Estimated by a model fitted to DFT

sapphire (Al2O3), W–Hf defect pair (W_Al–Hf_Al) | ML-predicted HSE | binding energy (positive if they attract) (Hf_Al(-1) + W_Al(-2) → Hf_Al–W_Al(-3)): 1.75 eV